{"compound": "Fm-3m BaSe(100) on P63mc AlN(11-20)", "method": "ML-r²SCAN+rVV10", "remark": "this method failed a lab check", "work of separation W_sep [J/m^2]": 0.68}
{"compound": "R-3m NiBr2(0001) on P63cm GdInO3(10-10)", "method": "ML-r²SCAN+rVV10", "remark": "this method failed a lab check", "work of separation W_sep [J/m^2]": 0.34}